triclinic NiAgZnBi2 (P1, No. 1)
functional: ML-r2SCAN+rVV10
formation enthalpy: 0.03 eV/atom